A machine-learned model estimated all of the following values to approximate the stated functional; they are not calculations or measurements. Some random noise has been added.

Density functional theory with ML-hybrid DFT (HSE06) puts the complex binding energy for neutral pair from neutral constituents (energy cost of separating the pair) for Hf on Ge's site next to Pd on Ge's site in diamond-cubic Ge (Fd-3m) at 1.66 eV.
The ML-hybrid DFT (HSE06) data give the full dissociation energy (cost of separating the cluster into a vacancy and individual dopants, all neutral) for the InSnV cluster in Ge as 2.5 eV.
The binding energy (positive if they attract) (between neutral defects) obtained with ML-hybrid DFT (HSE06) for Fe on Si's site next to interstitial Mo in diamond cubic Si (Fd-3m) is 1.8 eV.
For reference, the ML-hybrid DFT (HSE06) binding energy for neutral defects (isolated defects minus complex) for the Cu-As pair (Cu_i–As_Si) in zinc-blende Si0.5Ge0.5 (modeled as an ordered alloy) is 0.23 eV.
Entry for Sr on Si's site next to interstitial Zr in zinc-blende SiGe (F-43m, an ordered alloy): ML-hybrid DFT (HSE06) binding energy (neutral pair from neutral constituents, positive means attraction) = 2.3 eV.
We consider a cluster of one Mg and two Se substituted next to a vacancy in Ge (remark: all defects neutral), for which the ML-hybrid DFT (HSE06) overall binding energy is 6.1 eV.
What does ML-hybrid DFT (HSE06) give for the total vacancy-dopant binding energy of a complex of one vacancy and three Mg and one Te on adjoining lattice sites in diamond cubic Si (Fd-3m) (remark: all defects neutral)? 7.33 eV.
With the ML-hybrid DFT (HSE06) functional, the binding energy Eb for neutral pair from neutral constituents (positive means attraction) for a substitutional vanadium dopant adjacent to a substitutional fluorine dopant in diamond cubic silicon (Fd-3m, no. 227) works out to 2.5 eV.
For the binding energy (positive if they attract) (between neutral defects) of H on Ge's site next to interstitial Ru in diamond-cubic Ge (Fd-3m), ML-hybrid DFT (HSE06) yields 2.44 eV.
For a system consisting of the Mn(Si)-Ru(Si) associate in diamond cubic Si, the ML-hybrid DFT (HSE06) binding energy (positive if they attract) (between neutral defects) is about 1.4 eV.
Turning to Be on Ge's site next to interstitial Sc in zinc-blende SiGe (F-43m, an ordered alloy), the ML-hybrid DFT (HSE06) binding energy for neutral defects (positive = bound) amounts to about 2.2 eV.
For reference, the ML-hybrid DFT (HSE06) binding energy of the complex (positive = bound) for neutral defects for Na_{Si}–Sᵢ in zinc-blende Si₀.₅Ge₀.₅ (ordered arrangement of the alloy atoms) is about 2.83 eV.
The ML-hybrid DFT (HSE06) capture energy (drop in energy on adding one neutral interstitial to the neutral cluster) for the defect in diamond cubic Si (Fd-3m) made by adding an extra Co atom between lattice sites to a cluster of two Se substituted next to a vacancy is 2.61 eV.
